Estimates for ideal, clean interfaces

We ran surrogate r2SCAN+rVV10 on the Pd2Si (0001) (Fe2P type)–Ga (010) interface (remark: this method has passed no lab check, and failed one on pairs that react) and found that its work of separation is 2.48 J/m². When cubic antiperovskite K3OI (110) on top of monoclinic InTaO4 (110) is calculated with surrogate r2SCAN+rVV10, the work of separation is 0.76 J/m². When TaN (11-20) [P-62m] on top of trigonal BaMg2Sb2 (10-11) is calculated with surrogate r2SCAN+rVV10 (remark: this method failed a lab check: work of separation), the work of separation is 1.04 J/m². We ran surrogate r2SCAN+rVV10 on hexagonal Tc (0001) on top of trigonal CaMg2N2 (0001) (remark: this method failed a lab check: work of separation) and found that its work of separation is 2.01 J/m². We ran surrogate r2SCAN+rVV10 on the Mo-terminated Mo3Si (110) (A15 type)–Ce (111) interface (remark: this method has passed no lab check, and failed one on pairs that react) and found that its work of separation is 3.76 J/m². We ran surrogate r2SCAN+rVV10 on C49 HfGe2 (010) on top of orthorhombic Sb2S3 (100) (remark: this method failed a lab check: work of separation) and found that its work of separation is 1.33 J/m². We ran surrogate r2SCAN+rVV10 on rhombohedral B13C2 (0001) on top of tetragonal Sn (101) and found that its work of separation is 1.88 J/m². When Fm-3m Al(100) on P63/mmc Re(10-10) is calculated with surrogate r2SCAN+rVV10, the work of separation is 4.29 J/m².